Estimates, from a fitted model

For each compound: ML-estimated band-gap energy [electron volts]; ML-estimated total thermal conductivity [W/(m K)]; ML-estimated bulk modulus [GPa]
BiLiSSe = 0.48 0.86 43
MnC2(SPd)2 = 1.8 3.07 62
FePO3 = 3.3 3.82 90
Rb3Ti6FeBi4O21 = 2.7 1.29 90
MnAgSb0.95N0.05 (I-4c2) = 0.46 1.31 56
Cd0.85Zn0.15Te = 1.6 2.34 42
ScTlSe0.06S1.94 = 1.5 1.31 54
ordered CuTe0.5S1.5 = 1.3 1.80 51
CdBr1.9F0.1 (R-3m) = 4.6 1.10 23
LaCl2.75Br0.25 = 6.5 1.12 37
Rb0.25K0.75Cl = 8.2 2.99 18
NaNb1.4V0.6PS10 = 1.5 1.43 21
Ni(CO)2 = 2.6 8.3 53
SrCe3Cu2SnS10 = 1.4 0.98 62
Zr0.9Ti0.1N1.33 (Fm-3m) = 1.7 4.55 220
Cs2Zn2.4Cd0.6S4 (P2/c) = 3.6 0.79 32